ML-r2SCAN+rVV10 with HSE06 band edges gives 1L-Bi2Te3 supported on zirconium ditelluride (remark: this method failed a lab check) a ΦBn of -0.1 eV.
ML-r2SCAN+rVV10 with HSE06 band edges predicts that monolayer GaS on Co(10-10) (remark: this method failed a lab check) has a ΦBn of 0.7 eV.
ML-r2SCAN+rVV10 with HSE06 band edges predicts that monolayer BiOCl on NbS2 (remark: this method failed a lab check) has a ΦBn of 1.6 eV.
ML-r2SCAN+rVV10 with HSE06 band edges gives 1L-PdSe2 supported on iridium(111) (remark: this method failed a lab check) a ΦBn of 1.1 eV.
ML-r2SCAN+rVV10 with HSE06 band edges gives 1L-GaTe supported on purple plague (111) (remark: this method failed a lab check) a ΦBn of 0.6 eV.
ML-r2SCAN+rVV10 with HSE06 band edges gives 1L-Sb2Te3 supported on nickel disilicide (110) (remark: this method failed a lab check) a ΦBn of -0.1 eV.
ML-r2SCAN+rVV10 with HSE06 band edges predicts that 1L-Sb2Te3 supported on niobium(100) (remark: this method failed a lab check) has a ΦBn of -0.1 eV.
ML-r2SCAN+rVV10 with HSE06 band edges gives monolayer PbI2 on V(110) (remark: this method failed a lab check) a ΦBn of 1.1 eV.